Estimates, from a fitted model

# ML-estimated volume per atom V₀ [Å³]; ML-estimated highest zone-center phonon frequency [cm⁻¹]; ML-estimated thermal conductivity [W/mK]; ML-estimated Young modulus [gigapascals]; ML-estimated point of fusion [K]
SrSiF6 (R-3m), 11.87 737 3.1 73 921
PbFe3, 14.79 247 9 111 1323
Sn2Zr5C3, 16.74 570 28 226 2443
CeFS4Sb, 22.8 502 1.0 49.3 1038
TiH6NOF5, 9.06 2777 1.4 33.8 405
Ni2CoCr, 11.17 266 48 252 1543
Dy2ZnGe4O12, 13.09 899 2.7 130 1675
Rb3B4As12O36 (C2/m), 13.62 1140 3.3 77 1055